Estimated by a model fitted to DFT

1. diamond-cubic Ge [Fd-3m, No. 227], complex formed by a H interstitial and a Li interstitial: ML-HSE06 pair binding energy for (H_i-Li_i)× formed from H_i′ + Li_i• (positive = bound) 0.92 eV
2. wurtzite AlN, complex formed by a Re dopant on an Al site and a N interstitial: ML-predicted HSE06 pair binding energy for neutral defects (positive = bound) 2.89 eV
3. C [Fd-3m], Te on C's site next to Zr on C's site: estimated HSE06 pair binding energy for (Te_C-Zr_C)× formed from Te_C× + Zr_C× (positive = bound) 0.53 eV
4. 4H-SiC [P63mc], As on Si's site next to Au on Si's site: estimated HSE06 pair binding energy for neutral defects (positive = bound) 2.82 eV
5. α-GaN, complex formed by a Mn dopant on a Ga site and a Zn dopant on a Ga site: ML-HSE06 pair binding energy for neutral defects (positive = bound) 1.19 eV
6. sapphire (Al2O3), complex formed by a Ge dopant on an Al site and a Na dopant on an Al site: ML-HSE06 pair binding energy for (Ge_Al-Na_Al)′′′ formed from Ge_Al′ + Na_Al′′ (positive = bound) -0.57 eV
7. Si2N2O [Cmc21, No. 36], complex formed by a Ga dopant on a N site and a La dopant on a Si site: estimated HSE06 pair binding energy for (Ga_N-La_Si)• formed from Ga_N• + La_Si× (positive = bound) 2.88 eV
8. m-HfO2, complex formed by a F dopant on an O site and a Cr interstitial: ML-predicted HSE06 pair binding energy for (F_O-Cr_i)•• formed from F_O• + Cr_i• (positive = bound) -0.17 eV
9. Si-I, complex formed by Te on a lattice site and a Cu interstitial: estimated HSE06 pair binding energy for neutral defects (positive = bound) 0.61 eV
10. alpha-quartz SiO2, complex formed by a B dopant on a Si site and a Cu interstitial: estimated HSE06 pair binding energy for (B_Si-Cu_i)× formed from B_Si′ + Cu_i• (positive = bound) 1.67 eV
11. zinc-blende GaP [F-43m, No. 216], complex formed by an I dopant on a P site and a Na interstitial: ML-predicted HSE06 pair binding energy for (I_P-Na_i)••• formed from I_P•• + Na_i• (positive = bound) -0.7 eV
12. bixbyite In2O3, complex formed by a Li dopant on an In site and a Ti dopant on an In site: surrogate HSE06 pair binding energy for (Li_In-Ti_In)• formed from Li_In× + Ti_In• (positive = bound) 0.35 eV
13. MgO [Fm-3m, No. 225], complex formed by an Al dopant on a Mg site and a vanadium interstitial: estimated HSE06 pair binding energy for (Al_Mg-vanadium_i)× formed from Al_Mg• + vanadium_i× + e⁻ (positive = bound) 0.75 eV
14. HfZrO4 [Pc], Ga on Hf's site next to interstitial K, an ordered alloy: ML-estimated HSE06 pair binding energy for E_F at midgap (positive = bound) 0.75 eV
15. CaF2 [Fm-3m, No. 225], complex formed by an Ag dopant on a Ca site and a Sb dopant on a Ca site: estimated HSE06 pair binding energy for (Ag_Ca-Sb_Ca)′′′ formed from Ag_Ca′ + Sb_Ca′′ (positive = bound) -0.3 eV
16. CuAu-type In0.5Ga0.5As, complex formed by a Ca dopant on a Ga site and a F dopant on an As site, ordered alloy structure: ML-predicted HSE06 pair binding energy for (Ca_Ga-F_As)• formed from Ca_Ga′ + F_As•• (positive = bound) 1.66 eV
17. 2H-WS2 [P63/mmc], O on S's site next to Sn on W's site: estimated HSE06 pair binding energy for (O_S-Sn_W)′′ formed from O_S× + Sn_W′′ (positive = bound) 0.27 eV
18. zinc-blende GaAs, complex formed by a Si dopant on a Ga site and a W dopant on a Ga site: ML-HSE06 pair binding energy for (Si_Ga-W_Ga)• formed from Si_Ga• + W_Ga× (positive = bound) 0.07 eV
19. zinc-blende Si0.5Ge0.5, complex formed by a Fe interstitial and a H interstitial, ordered alloy structure: estimated HSE06 pair binding energy for E_F at midgap (positive = bound) 0.91 eV
20. baddeleyite (ZrO2), complex formed by a Cd dopant on a Zr site and a Ti dopant on a Zr site: ML-HSE06 pair binding energy for (Cd_Zr-Ti_Zr)× formed from Cd_Zr× + Ti_Zr× (positive = bound) 0.35 eV
21. zircon-type HfSiO4, complex formed by a F dopant on an O site and a Si antisite on the Hf site: ML-predicted HSE06 pair binding energy for E_F at midgap (positive = bound) 0.69 eV
22. beta-Si3N4, complex formed by a C dopant on a N site and a Mg dopant on a Si site: ML-HSE06 pair binding energy for E_F at midgap (positive = bound) -1.16 eV
23. beta-Ga2O3 [C2/m], Zn on Ga's site next to interstitial O: surrogate HSE06 pair binding energy for (Zn_Ga-O_i)× formed from Zn_Ga′ + O_i• (positive = bound) 0.82 eV
24. rhombohedral AlLaO3, complex formed by a Be dopant on a La site and a Sr dopant on a La site: estimated HSE06 pair binding energy for (Be_La-Sr_La)•• formed from Be_La•• + Sr_La× (positive = bound) 0.67 eV
25. wurtzite ZnO [P63mc, No. 186], complex formed by a Fe dopant on a Zn site and a Sn dopant on a Zn site: ML-HSE06 pair binding energy for (Fe_Zn-Sn_Zn)•• formed from Fe_Zn× + Sn_Zn•• (positive = bound) 0.16 eV
26. zinc-blende InP [F-43m, No. 216], complex formed by a Na interstitial and an O interstitial: ML-HSE06 pair binding energy for E_F at the CBM (positive = bound) 0.26 eV
27. α-quartz GeO2 [P3121], interstitial C next to interstitial C: ML-HSE06 pair binding energy for Fermi level at the host's own trapped hole's level (positive = bound) -4.22 eV
28. antiferrodistortive TiSrO3, complex formed by a Fe dopant on a Ti site and a vanadium interstitial: estimated HSE06 pair binding energy for (Fe_Ti-vanadium_i)× formed from Fe_Ti′ + vanadium_i• (positive = bound) 0.4 eV
29. 2H-MoS2 [P63/mmc, No. 194], complex formed by a Ga dopant on a Mo site and a Be interstitial: surrogate HSE06 pair binding energy for neutral defects (positive = bound) 3.52 eV